# A fitted model's guesses for materials that may not exist (not simulated directly)

Calculations on LaGeSbO6 in P4_2nm (at 300 K) with ML-r2SCAN yield a frequency below which heat is carried (50%) of 68.8 cm-1.

With ML-r2SCAN, we obtain for the K-Ru-Sn compound K4RuSn4 in P4/mcc an interband ε2 (1 eV) of 9.7.

With ML-r2SCAN, we obtain for CaTaVNi5P3 in Immm a hydrostatic bulk modulus of 173 GPa.

With ML-r2SCAN+rVV10, we obtain for the sodium lithium bismuth selenide NaLiBi2Se4 in P2/m (at 300 K) a heat capacity weighted anharmonic linewidth percent of frequency of 7.52.

Calculations on the yttrium silver zinc silicide YAgZnSi2 in I-4m2 with ML-r2SCAN yield an elastic constant (C44) of 55.2 GPa.

With ML-r2SCAN+U shifted to the HSE06 gap, we obtain for the strontium manganese iron oxide SrMn2Fe4O11 in P-1 a birefringence at long wavelengths of 0.113.

With ML-r2SCAN+rVV10 with HSE06 band edges, we obtain for a Fe_Zn center in ordered ZnTe0.8S0.2 in Imm2 (in the growth that favours it most) (remark: further charges may be stable) a formation energy with Fermi level at valence band top (charge +1) of 0.13 eV.

Calculations on SbLiTe2 in P-42_1m with ML-r2SCAN+rVV10 yield a longitudinal sound speed of 3.12 km/s.

Calculations on tetragonal Zr3Te(101) covered by cubic PrMg(100) with ML-r2SCAN+rVV10 yield a contact potential of -0.74 eV.

With ML-r2SCAN, we obtain for HfW2O8 in Pmn21 a highest longitudinal phonon frequency at gamma of 1064 cm-1.

With ML-r2SCAN+U, we obtain for the barium cadmium cobalt chloride BaCdCo2Cl8 in P-1 an elastic constant (C12) of 14 GPa.

With ML-r2SCAN, we obtain for the tantalum scandium oxide TaSc2O2 in I4/mmm a Debye temperature of 481 K.

With ML-r2SCAN+U, we obtain for FeTiAsO6 in P-31c a bulk over shear modulus of 1.95.

With ML-r2SCAN, we obtain for the molybdenum nickel antimonide Mo3NiSb12 in R-3 a volume of 24.7 Å³ per atom.

With ML-r2SCAN+rVV10 with HSE06 band edges, we obtain for a W(110) (Im-3m) contact to rhombohedral Ca2AsI(10-11) (remark: this method failed a lab check) a hole barrier of 1.34 eV.

With ML-r2SCAN, we obtain for the Nd-Pd-Cd compound NdPdCd in P-62m a universal anisotropy index of 0.285.